Machine-learning estimates, not calculations

compound  space group  system  method  association energy (neutral defects, energy released on pairing) [eV]
monoclinic InGaZnO4 (indium gallium zinc oxide)  P2/m, #10  nearest-neighbor v_O–Cd_In pair, ordered alloy  ML-predicted DFT-HSE06  2.49